| formula | symmetry | system | theory | median heat-carrier MFP [nm] |
|---|---|---|---|---|
| Cu1 K1 S3 U1 | Cmcm, orthorhombic | at T = 300 K | ML-DFT (r2SCAN) | 21 |
| BeZn2Se3 | Cc | at 300 K | ML-r2SCAN+rVV10 | 173 |
| LiRaHf2F11 | Pmn21 | at 300 K | ML-DFT (r2SCAN) | 9 |
| Li9 Lu1 Na1 S6 Te2 | P-1, triclinic | at T = 300 K | ML-DFT (r2SCAN) | 16 |
| Ga3InO6 | P-1 | at 300 K | ML-DFT (r2SCAN) | 84 |
| Hg2As3Br | C2/c | at 300 K | ML-DFT (r2SCAN) | 15 |
| Al1 Ir1 O6 Y1 | P21, monoclinic | at T = 300 K | ML-DFT (r2SCAN) | 52 |
| Na1 O2 Pr1 | P21/c, monoclinic | at T = 300 K | ML-DFT (r2SCAN) | 20 |
| Au1 F5 Zn1 | P-1, triclinic | at T = 300 K | ML-DFT (r2SCAN) | 9 |
| AgYGeTe4 | I-4 | at 300 K | ML-r2SCAN+rVV10 | 23 |
| Ge1 Li2 Rb2 S4 | Fddd, orthorhombic | at T = 300 K | ML-DFT (r2SCAN) | 8 |
| N3 Sc1 W1 | Cmcm, orthorhombic | at T = 300 K | ML-DFT (r2SCAN) | 47 |
| F6 Hf1 Pd1 | P-31c, trigonal | at T = 300 K | ML-DFT (r2SCAN) | 23 |
| Fe1 Ho1 I2 O6 Te2 | Pnma, orthorhombic | at T = 300 K | ML-DFT (r2SCAN) | 21 |
| Ba1 F6 Pt1 | R-3, rhombohedral | at T = 300 K | ML-DFT (r2SCAN) | 11 |
| Ag1 Ir1 O8 P2 | C2/m, monoclinic | at T = 300 K | ML-DFT (r2SCAN) | 8 |
| Al2 Ba1 O14 P4 | P-1, triclinic | at T = 300 K | ML-DFT (r2SCAN) | 12 |
| Be1 Cd5 O6 | C2/m, monoclinic | at T = 300 K | ML-DFT (r2SCAN) | 33 |
| Li8 O6 Ti1 | R-3, rhombohedral | at T = 300 K | ML-DFT (r2SCAN) | 18 |
| spinel NiIn2O4 | - | at T = 300 K | ML-DFT (r2SCAN) | 171 |
| Gd2 O17 P4 Rb4 Sr2 | Cc, monoclinic | at T = 300 K | ML-DFT (r2SCAN) | 12 |
| Mg2Ga2S5 | P-3m1 | at 300 K | ML-r2SCAN+rVV10 | 42 |
| Be6 S5 | C2/m, monoclinic | at T = 300 K | ML-r2SCAN+rVV10 | 57 |
| O5 Pt1 | Cmcm, orthorhombic | at T = 300 K | ML-r2SCAN+rVV10 | 45 |
| Ba1 Mg1 O1 Se1 | P63mc, hexagonal | at T = 300 K | ML-DFT (r2SCAN) | 20 |
| F6 Ni1 Sr2 | Cmce, orthorhombic | at T = 300 K | ML-r2SCAN+U | 20 |
| Ba1 Ca3 Cr4 O16 | P21, monoclinic | at T = 300 K | ML-DFT (r2SCAN) | 6 |
| C23H32O6 | P1 | at 300 K | ML-DFT (r2SCAN) | 11 |
| O4 Sc2 Sr1 | Fd-3m, cubic | at T = 300 K | ML-DFT (r2SCAN) | 33 |
| Na3 Sc1 Se3 | R-3, rhombohedral | at T = 300 K | ML-DFT (r2SCAN) | 19 |
| ScNb3(AsO4)6 | R3 | at 300 K | ML-DFT (r2SCAN) | 5 |
| Ge4 O22 Sr4 Ti5 | C2/m, monoclinic | at T = 300 K | ML-DFT (r2SCAN) | 24 |